ML-r2SCAN+rVV10 with HSE06 band edges gives a titanium disilicide (010) (Fddd) contact to calcium chromate (100) (remark: this method failed a lab check) an electron barrier of 0.29 eV.
ML-r2SCAN+rVV10 with HSE06 band edges gives a vanadium nitride (100) contact to aluminum arsenate (01-12) (remark: this method failed a lab check) an electron barrier of 1.71 eV.
ML-r2SCAN+rVV10 with HSE06 band edges gives a lithium(110) contact to yttrium orthoaluminate (001) (remark: this method failed a lab check) an electron barrier of 2.50 eV.
ML-r2SCAN+rVV10 with HSE06 band edges predicts that Im-3m V(100) on P63mc GaN(0001)B, fit 3 (remark: this method failed a lab check) has an electron barrier of 0.58 eV.
ML-r2SCAN+rVV10 with HSE06 band edges predicts that R32 Ni3Se2(10-11) on P42/nmc HfO2(100) (remark: this method failed a lab check) has an electron barrier of 2.99 eV.
ML-r2SCAN+rVV10 with HSE06 band edges predicts that an aluminum(110) contact to tetraindium tritelluride (010) (remark: this method failed a lab check) has an electron barrier of 0.20 eV.
ML-r2SCAN+rVV10 with HSE06 band edges gives a niobium(110) contact to RbTbSe2(0001) (remark: this method failed a lab check; 4f levels left out) an electron barrier of 2.59 eV.
ML-r2SCAN+rVV10 with HSE06 band edges gives Pm-3m VRh3(100) on Pnma Ca2GeO4(100) (remark: this method failed a lab check) an electron barrier of 0.86 eV.
ML-r2SCAN+rVV10 with HSE06 band edges gives Pm-3n Nb3Pt(110) on Fddd Ag2SO4(011) (remark: this method failed a lab check) an electron barrier of 0.68 eV.
ML-r2SCAN+rVV10 with HSE06 band edges predicts that a lanthanum tristannide (100) contact to cuprous chromite (1-102) (remark: this method failed a lab check) has an electron barrier of 1.51 eV.
ML-r2SCAN+rVV10 with HSE06 band edges predicts that a Pt3Ge(101) contact to calcium cyanamide (01-12) (remark: this method failed a lab check) has an electron barrier of 3.03 eV.
ML-r2SCAN+rVV10 with HSE06 band edges predicts that a discandium carbide (10-10) contact to cobalt(II) fluoride (110) (remark: this method failed a lab check) has an electron barrier of 1.99 eV.
ML-r2SCAN+rVV10 with HSE06 band edges predicts that a titanium nitride (100) contact to BaMg2P2(10-11) (remark: this method failed a lab check) has an electron barrier of 0.24 eV.
ML-r2SCAN+rVV10 with HSE06 band edges gives P63/mmc C(0001) on P21/c NiTiGeO5(100) (remark: this method failed a lab check) an electron barrier of 0.53 eV.
ML-r2SCAN+rVV10 with HSE06 band edges predicts that a tin(100) contact to GST(0001) (remark: this method failed a lab check) has an electron barrier of -0.01 eV.
ML-r2SCAN+rVV10 with HSE06 band edges gives a Pd3Sn(110) contact to Co3TaS4(100) (P-43m) (remark: this method failed a lab check) an electron barrier of 1.07 eV.